HfO4Ta (C2/c, monoclinic)
functional: ML-HSE06
estimated energy band gap: 1.31 eV

In2P4Sr3 (C2/c, monoclinic)
functional: ML-G0W0 with spin-orbit coupling
estimated energy band gap: 2.03 eV

Br8F2H3Na3Pd (Imm2, orthorhombic)
functional: ML-HSE06
estimated energy band gap: 1.72 eV

AsCuFeI (Cm, monoclinic)
functional: ML-HSE06
estimated energy band gap: 0.53 eV

Al4HfSe18Sn2Sr2 (P21/m, monoclinic)
functional: ML-HSE06
estimated energy band gap: 1.39 eV

FeO3Se (P21/m, monoclinic)
functional: ML-HSE06
estimated energy band gap: 3.68 eV

CMgN2 (Pnnm, orthorhombic)
functional: an ML model of an optimally tuned hybrid with spin-orbit coupling
estimated energy band gap: 6.79 eV

NiO6PuSr2 (Fm-3m, cubic)
functional: ML-HSE06
estimated energy band gap: 2.35 eV

AlAs15Be16P16Si16 (P1, triclinic)
functional: ML-GW (G₀W₀@r2SCAN)
estimated energy band gap: 1.67 eV

Cl2N2Sr (C2/m, monoclinic)
functional: ML-HSE06
estimated energy band gap: 7.15 eV

BH3NH3AsO2·H2O (P21, monoclinic)
functional: ML-HSE06
estimated energy band gap: 5.52 eV

C4H14CaN2O7 (P-1, triclinic)
functional: ML-HSE06
estimated energy band gap: 6.31 eV